Compound & Theory & Remark & Estimated optical gap E$_{opt}$ from Tauc extrapolation [eV] \\
\hline
amorphous Si$_{32.8}$Mg$_{9.2}$O$_{24.4}$N$_{33.6}$ & ML-r²SCAN with HSE06's shift & a learned potential made the glass; this method failed a lab check & 5.00 \\
amorphous Al-Nb-O (cation ratio Al:Nb = 86:14) & ML-r²SCAN with HSE06's shift & a learned potential made the glass; this method failed a lab check & 4.47 \\
amorphous zinc lanthanum hafnium silicon oxide (Zn$_{0.51}$La$_{0.31}$Hf$_{0.15}$Si$_{0.03}$O$_{1.335}$) & ML-r²SCAN with HSE06's shift & a learned potential made the glass; this method failed a lab check & 4.01 \\
amorphous (Hf$_{0.77}$Ti$_{0.14}$Si$_{0.09}$)O$_{2}$ & ML-r²SCAN with HSE06's shift & a learned potential made the glass; this method failed a lab check & 4.36 \\
amorphous Se-Sb-Ge (24 at.% Sb and 19 at.% Ge, balance Se) & ML-r²SCAN with HSE06's shift & a learned potential made the glass; this method failed a lab check & 1.23 \\
amorphous Sc60Te40 oxide & ML-r²SCAN with HSE06's shift & a learned potential made the glass; this method failed a lab check & 3.95 \\
amorphous Y$_{19.7}$Si$_{18.9}$Al$_{3.4}$O$_{29}$N$_{29}$ & ML-r²SCAN with HSE06's shift & a learned potential made the glass; this method failed a lab check & 4.16 \\
amorphous Te-La-Si-Ge (31 at.% La, 16 at.% Si and 14 at.% Ge, balance Te) & ML-r²SCAN with HSE06's shift & a learned potential made the glass; this method failed a lab check & 1.54 \\
amorphous Ta85Ga9Ti6 oxide & ML-r²SCAN with HSE06's shift & a learned potential made the glass; this method failed a lab check & 4.60 \\
amorphous Zn-Se-Te-As (27 at.% Se, 23 at.% Te and 21 at.% As, balance Zn) & ML-r²SCAN with HSE06's shift & a learned potential made the glass; this method failed a lab check & 1.25 \\
amorphous aluminum titanium phosphorus oxide (Al$_{0.58}$Ti$_{0.28}$P$_{0.14}$O$_{1.78}$) & ML-r²SCAN with HSE06's shift & a learned potential made the glass; this method failed a lab check & 4.36 \\
amorphous zirconium silicon sodium oxide (Zr$_{0.58}$Si$_{0.28}$Na$_{0.14}$O$_{1.79}$) & ML-r²SCAN with HSE06's shift & a learned potential made the glass; this method failed a lab check & 5.41 \\
amorphous hafnium silicon aluminum tantalum oxide (Hf$_{0.36}$Si$_{0.26}$Al$_{0.19}$Ta$_{0.19}$O$_{2}$) & ML-r²SCAN with HSE06's shift & a learned potential made the glass; this method failed a lab check & 5.20 \\
amorphous Sb45Si5Se50 & ML-r²SCAN with HSE06's shift & a learned potential made the glass; this method failed a lab check & 0.96 \\
amorphous tantalum gallium oxide (Ta$_{0.68}$Ga$_{0.32}$O$_{2.18}$) & ML-r²SCAN with HSE06's shift & a learned potential made the glass; this method failed a lab check & 4.82 \\
amorphous Te-Ge-Se (21 at.% Ge and 10 at.% Se, balance Te) & ML-r²SCAN with HSE06's shift & a learned potential made the glass; this method failed a lab check & 0.67 \\
amorphous aluminum tantalum oxide (Al$_{0.68}$Ta$_{0.32}$O$_{1.82}$) & ML-r²SCAN with HSE06's shift & a learned potential made the glass; this method failed a lab check & 4.98 \\
amorphous Zr$_{14}$Si$_{11.5}$Ta$_{10.4}$O$_{38.5}$N$_{25.7}$ & ML-r²SCAN with HSE06's shift & a learned potential made the glass; this method failed a lab check & 3.47 \\
amorphous Sb-Se-Ge-S (26 at.% Se, 16 at.% Ge and 10 at.% S, balance Sb) & ML-r²SCAN with HSE06's shift & a learned potential made the glass; this method failed a lab check & 0.47 \\
amorphous Ge60Li25Se15 oxide & ML-r²SCAN with HSE06's shift & a learned potential made the glass; this method failed a lab check & 4.45 \\
amorphous Si$_{29.8}$Mg$_{10.1}$La$_{2.1}$O$_{28.4}$N$_{29.6}$ & ML-r²SCAN with HSE06's shift & a learned potential made the glass; this method failed a lab check & 5.10 \\
amorphous Al-Zr-O (cation ratio Al:Zr = 90:10) & ML-r²SCAN with HSE06's shift & a learned potential made the glass; this method failed a lab check & 5.67 \\
amorphous Si41Al30Zr29 oxynitride with 31% N & ML-r²SCAN with HSE06's shift & a learned potential made the glass; this method failed a lab check & 4.01 \\
amorphous La46Ta45Zr9 oxide & ML-r²SCAN with HSE06's shift & a learned potential made the glass; this method failed a lab check & 5.07 \\